SiO2 (P3221), As on Si's site, in the growth that favours it most; ML-r²SCAN with HSE06 band edges (remark: further charges may be stable); defect formation enthalpy with the Fermi energy at midgap: 1.65 eV
GaBe₂CuS₄ (I4̄2m, tetragonal), P_S defect; an ML model of the study of a defect (r²SCAN, against HSE06's band edges) (remark: further charges may be stable); defect formation energy at mid-gap under the most favorable growth conditions: 0.70 eV
Sc₄Sr₃O₉ (R3̄m, rhombohedral), v_Sr defect, in the growth that favours it most; ML-r²SCAN with HSE06 band edges (remark: further charges may be stable); defect formation enthalpy with the Fermi energy at midgap: -0.36 eV
Ag₆VPaO₈ (P321, trigonal), Ag_O defect; an ML model of the study of a defect (r²SCAN, against HSE06's band edges) (remark: further charges may be stable); defect formation energy at mid-gap under the most favorable growth conditions: 1.68 eV
C₁₁H₂₄N₂O₄ (P1, triclinic), v_O defect, in the growth that favours it most; ML-r²SCAN with HSE06 band edges (remark: further charges may be stable); defect formation enthalpy with the Fermi energy at midgap: 1.32 eV
HfO₂ (P2₁/c, monoclinic), Co_Hf defect; an ML model of the study of a defect (r²SCAN, against HSE06's band edges, with one trapped carrier's self-interaction removed) (remark: further charges may be stable); defect formation energy at mid-gap under the most favorable growth conditions: 1.03 eV
B₄C (Cm, monoclinic), Hᵢ defect; an ML model of the study of a defect (r²SCAN, against HSE06's band edges) (remark: further charges may be stable); defect formation energy at mid-gap under the most favorable growth conditions: 2.37 eV
Y₂SrO₄ (Fd3̄m, cubic), Dy_Y defect; an ML model of the study of a defect (r²SCAN, against HSE06's band edges, with one trapped carrier's self-interaction removed) (remark: further charges may be stable); defect formation energy at mid-gap under the most favorable growth conditions: 0.09 eV
ZnCu₂GeTeS₃ (Cm, monoclinic), Ir_Cu defect; an ML model of the study of a defect (r²SCAN, against HSE06's band edges) (remark: further charges may be stable); defect formation energy at mid-gap under the most favorable growth conditions: 3.07 eV
Zn₂OS (I4̄2d, tetragonal), N_S defect, in the growth that favours it most; ML-r²SCAN with HSE06 band edges (remark: further charges may be stable); defect formation enthalpy with the Fermi energy at midgap: 2.09 eV
AlGaBa₂Se₅ (Cmc2₁, orthorhombic), Ga_Ba defect, in the growth that favours it most; ML-r²SCAN+rVV10 with HSE06 band edges (remark: further charges may be stable); defect formation enthalpy with the Fermi energy at midgap: 1.29 eV
PbC (P3m1, trigonal), Bi_Pb defect, in the growth that favours it most; ML-r²SCAN with HSE06 band edges (remark: further charges may be stable); defect formation enthalpy with the Fermi energy at midgap: 0.39 eV
AcCl₃ (P6₃/m, hexagonal), Sb_Ac defect, in the growth that favours it most; ML-r²SCAN+rVV10 with HSE06 band edges (remark: further charges may be stable); defect formation enthalpy with the Fermi energy at midgap: 0.89 eV
Sc₂SeS₂ (C2/m, monoclinic), v_S defect, in the growth that favours it most; ML-r²SCAN+rVV10 with HSE06 band edges (remark: further charges may be stable); defect formation enthalpy with the Fermi energy at midgap: 0.98 eV
Pb₃NbPuLi₅S₁₀ (C2/m, monoclinic), v_S defect, in the growth that favours it most; ML-r²SCAN with HSE06 band edges (remark: further charges may be stable); defect formation enthalpy with the Fermi energy at midgap: 0.56 eV
C₃₀H₂₄CdN₄O₈ (P1̄, triclinic), Mg_C defect, in the growth that favours it most; ML-r²SCAN with HSE06 band edges (remark: further charges may be stable); defect formation enthalpy with the Fermi energy at midgap: 2.80 eV
Sn₃Be₃MgHf₃Te₁₃ (P222, orthorhombic), Ga_Mg defect, in the growth that favours it most; ML-r²SCAN+rVV10 with HSE06 band edges (remark: further charges may be stable); defect formation enthalpy with the Fermi energy at midgap: 0.38 eV
MnZnHg2As8 (P-4m2), interstitial Zn, in the growth that favours it most; ML-r²SCAN+rVV10 with HSE06 band edges (remark: further charges may be stable); defect formation enthalpy with the Fermi energy at midgap: 1.52 eV
Sr₃Ba₃As₂N₂ (P6₃/mmc, hexagonal), As_N defect, in the growth that favours it most; ML-r²SCAN+rVV10 with HSE06 band edges (remark: further charges may be stable); defect formation enthalpy with the Fermi energy at midgap: 2.56 eV
Cu₃Ce₃Sb₄ (I4̄3d, cubic), Co_Cu defect, in the growth that favours it most; ML-r²SCAN+rVV10 with HSE06 band edges (remark: further charges may be stable); defect formation enthalpy with the Fermi energy at midgap: 0.58 eV
Ta₂SrAs₂O₉ (R3̄m, rhombohedral), v_As defect, in the growth that favours it most; ML-r²SCAN with HSE06 band edges (remark: further charges may be stable); defect formation enthalpy with the Fermi energy at midgap: 3.07 eV
BaBi₂O₇B₂ (R32, rhombohedral), Sn_Bi defect, in the growth that favours it most; ML-r²SCAN with HSE06 band edges (remark: further charges may be stable); defect formation enthalpy with the Fermi energy at midgap: 1.57 eV
WZnLuRbO₆ (P2₁, monoclinic), Nᵢ defect; an ML model of the study of a defect (r²SCAN, against HSE06's band edges) (remark: further charges may be stable); defect formation energy at mid-gap under the most favorable growth conditions: 4.54 eV
LiMgIrO4 (Imma), Al on Li's site, in the growth that favours it most; ML-r²SCAN with HSE06 band edges (remark: further charges may be stable); defect formation enthalpy with the Fermi energy at midgap: 1.59 eV
Ge₇Si₉ (Pm, monoclinic), Sb_Ge defect, in the growth that favours it most; ML-r²SCAN with HSE06 band edges (remark: further charges may be stable); defect formation enthalpy with the Fermi energy at midgap: 0.75 eV
Yb(OH)2Cl (P21/m), O on Yb's site, in the growth that favours it most; ML-r²SCAN with HSE06 band edges (remark: further charges may be stable); defect formation enthalpy with the Fermi energy at midgap: 4.20 eV
Sr₃GeO (Pm3̄m, cubic), v_Ge defect, in the growth that favours it most; ML-r²SCAN with HSE06 band edges (remark: further charges may be stable); defect formation enthalpy with the Fermi energy at midgap: 1.17 eV
LaBaBS₄ (P2₁/m, monoclinic), v_S defect, in the growth that favours it most; ML-r²SCAN+rVV10 with HSE06 band edges (remark: further charges may be stable); defect formation enthalpy with the Fermi energy at midgap: 1.61 eV
AlSiP (P3m1), S on P's site, in the growth that favours it most; ML-r²SCAN with HSE06 band edges (remark: further charges may be stable); defect formation enthalpy with the Fermi energy at midgap: 0.08 eV
GeSi (F-43m), interstitial H, in the growth that favours it most; ML-r²SCAN with HSE06 band edges (remark: further charges may be stable); defect formation enthalpy with the Fermi energy at midgap: 2.20 eV
SrBi2Ta2O9 (Cmc21), interstitial P; an ML model of the study of a defect (r²SCAN, against HSE06's band edges) (remark: further charges may be stable); defect formation energy at mid-gap under the most favorable growth conditions: 1.15 eV